ML-r2SCAN with spin–orbit coupling predicts that Na2Ga2Se3 (C2/m) has a valence spin splitting coefficient α of 0.000 eV Å.
ML-DFT-r2SCAN gives Rb2Ba6Pd (P-3m1, no. 164) an interband ε2 (2 eV) of 6.0.
ML-r2SCAN and r2SCAN+rVV10 gives AgCd2InS4 (I-42m, no. 121) a highest polar longitudinal frequency of 331 cm-1.
ML-DFT-r2SCAN gives ScPt5P (P4/mmm, no. 123) a unscreened plasma energy of free electrons of 3.2 eV.
ML-r2SCAN+rVV10 shifted to the HSE06 gap predicts that RbAlI4 (P21/c) has an efficiency of an ideal solar cell 0.5 μm thick by direct absorption of 0 %.
ML-DFT-HSE06 predicts that the Cu vacancy in Cu2MgSnTe4 (I-4, no. 82) (remark: further charges may be stable) has a transition level below conduction band (0/-1) of 0.8 eV.
ML-DFT-r2SCAN gives Sr2MgIrO6 (P-1, no. 2) a hole polaron binding of 156 meV.
ML-DFT-r2SCAN gives melilite-type Ca2BeSi2O7 a vibrational free energy (200 K) of 82 meV/atom.
ML-DFT-r2SCAN gives CaGd3Bi3As6Pt7 (P1, no. 1) a vibrational free energy (50 K) of 21 meV/atom.
ML-DFT-r2SCAN predicts that Zr3SnO8 (P-43m) has a largest shear d of 86 pC/N.
ML-DFT-r2SCAN gives Sb5Ag2In (I4/mcm) an absorption of a small sphere in water (700 to 1350 nm) of 2.6 μm²/μm³.
ML-DFT-r2SCAN gives SrRh6Al (Amm2, no. 38) an absorption of a small sphere in water (400 to 700 nm) of 14 μm²/μm³.
ML-DFT-r2SCAN predicts that lithium nitride hydride (Li4NH) (I4_1/a, no. 88) has a total infrared intensity of 5097 km/mol.
ML-DFT-r2SCAN predicts that Sc2RhSi (Amm2) has a states at the Fermi level of 0.58 per eV per atom.
ML-DFT-r2SCAN predicts that Y7Zn3GaAg3Au3 (Cmmm) has a states at the Fermi level of 0.65 per eV per atom.
ML-DFT-r2SCAN predicts that Ca3Sc8Ta2Ga3 (P6_3/mmc, no. 194) has a reflectance (650 nm) of 55 %.